Approximate values from a learned model for possibly hypothetical materials (not simulated directly)

Calculations on KCu2(SeO4)2(OH)2 in #12 with ML-r2SCAN and HSE06 yield an electronic permittivity of 3.28.